Estimated by a model fitted to DFT

{"formula": "monoclinic ZrO2", "sg": "P2_1/c", "case": "complex formed by a vanadium interstitial and a F interstitial", "xc": "surrogate DFT-HSE06", "binding energy (positive if they attract) (F_i(-1) + vanadium_i(+3) → F_i–vanadium_i(+2)) [eV]": 1.02}
{"formula": "monoclinic HfZrO4", "sg": "Pc", "case": "Zn_Hf-W_Hf associate, alloy in an ordered configuration", "xc": "ML-estimated DFT-HSE06", "binding energy (positive if they attract) (W_Hf(-4) + Zn_Hf(-2) → W_Hf–Zn_Hf(-6)) [eV]": -0.74}
{"formula": "2H-WSe2", "case": "Sn_W-C_Se associate", "xc": "ML-estimated DFT-HSE06", "binding energy (positive if they attract) (C_Se(0) + Sn_W(-1) → C_Se–Sn_W(-1)) [eV]": 0.44}
{"formula": "hexagonal GaN", "sg": "P6_3mc", "case": "diffusion of interstitial I, wurtzite, q = -1", "xc": "ML-estimated DFT-r2SCAN", "migration barrier [eV]": 1.33}
{"formula": "Al2O3", "sg": "C2/m", "case": "Mo migration by the interstitial mechanism, θ-phase, charge +3", "xc": "ML-estimated DFT-r2SCAN", "migration barrier [eV]": 1.6}
{"formula": "HfO2", "sg": "Pca21", "case": "Mo on Hf's site next to interstitial O", "xc": "surrogate DFT-HSE06", "remark": "shallow levels aren't counted", "transition level above valence band (-5/-6) [eV]": 5.45}
{"formula": "Sc2O3", "sg": "Ia-3", "case": "F migration by the vacancy mechanism, bixbyite, on O's site, paired with a vacancy of O, charge +1", "xc": "estimated DFT-HSE06", "migration barrier [eV]": 2.34}
{"formula": "4H-SiC", "sg": "P63mc", "case": "F on C's site next to Mg on Si's site", "xc": "ML-DFT-HSE06", "binding energy (positive if they attract) (F_C(+1) + Mg_Si(-1) → F_C–Mg_Si(0)) [eV]": 3.57}
{"formula": "B4 ZnO", "case": "Be_i-Si_O associate", "xc": "ML-estimated DFT-HSE06", "binding energy (positive if they attract) (Si_O(+2) + Be_i(+2) → Si_O–Be_i(+4)) [eV]": -0.95}
{"formula": "β-Ga2O3", "sg": "C2/m", "case": "V_Ga-Sr_Ga associate", "xc": "surrogate DFT-HSE06", "binding energy (positive if they attract) (Sr_Ga(-1) + v_Ga(-2) → Sr_Ga–v_Ga(-3)) [eV]": 0.14}
{"formula": "zircon-type ZrSiO4", "case": "Cr_i-Be_Zr associate", "xc": "ML-DFT-HSE06", "binding energy (positive if they attract) (Be_Zr(-2) + Cr_i(0) → Be_Zr–Cr_i(-2)) [eV]": 1.21}
{"formula": "BN", "sg": "F-43m", "case": "As on B's site next to C on B's site", "xc": "ML-estimated DFT-HSE06", "remark": "shallow levels aren't counted", "transition level below conduction band (+3/+1) [eV]": 3.11}
{"formula": "cubic AlAs", "sg": "F-43m", "case": "diffusion of interstitial Sb, zinc-blende, q = +1", "xc": "ML-estimated DFT-r2SCAN", "migration barrier [eV]": 1.07}
{"formula": "bixbyite In2O3", "case": "Y_In-C_O associate", "xc": "estimated DFT-HSE06", "binding energy (positive if they attract) (C_O(+2) + Y_In(0) → C_O–Y_In(+2)) [eV]": -0.16}
{"formula": "rutile GeO2", "sg": "P42/mnm", "case": "S on O's site next to Si on Ge's site", "xc": "ML-estimated DFT-HSE06", "remark": "shallow levels aren't counted", "transition level above valence band (+4/+2) [eV]": 0.6}
{"formula": "cubic Ge", "sg": "Fd-3m", "case": "diffusion of interstitial vanadium, diamond-cubic, q = 0", "xc": "ML-DFT-r2SCAN", "migration barrier [eV]": 1.08}
{"formula": "rutile SnO2", "sg": "P42/mnm", "case": "N on O's site next to Zr on Sn's site", "xc": "ML-predicted DFT-HSE06", "binding energy (positive if they attract) (N_O(-1) + Zr_Sn(0) → N_O–Zr_Sn(-1)) [eV]": -0.12}
{"formula": "alpha-quartz SiO2", "case": "Cu_i-As_Si associate", "xc": "ML-estimated DFT-HSE06", "remark": "shallow levels aren't counted", "transition level above valence band (0/-2) [eV]": 6.82}
{"formula": "A-type La2O3", "case": "Y_La-Ga_O associate", "xc": "ML-DFT-HSE06", "binding energy (positive if they attract) (Ga_O(+1) + Y_La(0) → Ga_O–Y_La(+1)) [eV]": 0.61}
{"formula": "diamond cubic Si", "sg": "Fd-3m", "case": "C_i-P_Si associate", "xc": "surrogate DFT-HSE06", "binding energy (positive if they attract) (P_Si(+1) + C_i(-1) + e⁻ → P_Si–C_i(-1)) [eV]": 1.11}
{"formula": "zinc-blende SiGe", "case": "F_Si-C_Si associate, alloy in an ordered configuration", "xc": "surrogate DFT-HSE06", "binding energy (positive if they attract) (C_Si(0) + F_Si(+3) → C_Si–F_Si(+3)) [eV]": 0.32}
{"formula": "sinoite (Si2N2O)", "case": "Sn_Si-Ga_Si associate", "xc": "ML-estimated DFT-HSE06", "remark": "shallow levels aren't counted", "transition level above valence band (0/-1) [eV]": 0.98}
{"formula": "zinc-blende GaAs", "sg": "F-43m", "case": "W on Ga's site next to interstitial N", "xc": "surrogate DFT-HSE06", "binding energy (positive if they attract) (W_Ga(+2) + N_i(0) → W_Ga–N_i(+2)) [eV]": 1.18}
{"formula": "2H-WS2", "sg": "P6_3/mmc", "case": "Mg_W-La_W associate", "xc": "ML-DFT-HSE06", "remark": "shallow levels aren't counted", "transition level below conduction band (+1/0) [eV]": 1.35}
{"formula": "zircon-type HfSiO4", "case": "V_Hf-C_O associate", "xc": "ML-predicted DFT-HSE06", "binding energy (positive if they attract) (C_O(+6) + v_Hf(-2) → C_O–v_Hf(+4)) [eV]": 7.21}
{"formula": "wurtzite AlN", "case": "Cl_N-B_Al associate", "xc": "ML-predicted DFT-HSE06", "remark": "shallow levels aren't counted", "transition level above valence band (0/-1) [eV]": 5.58}
{"formula": "tetragonal TiO2", "sg": "P4_2/mnm", "case": "diffusion of interstitial W, rutile, q = +2", "xc": "surrogate DFT-r2SCAN", "migration barrier [eV]": 1.6}
{"formula": "tetragonal SnO", "sg": "P4/nmm", "case": "diffusion of interstitial Mg, tetragonal, q = +2", "xc": "estimated DFT-r2SCAN", "migration barrier [eV]": 0.68}
{"formula": "cubic diamond (C)", "case": "Fe_i-Y_C associate", "xc": "ML-predicted DFT-HSE06", "binding energy (positive if they attract) (between neutral defects) [eV]": 4}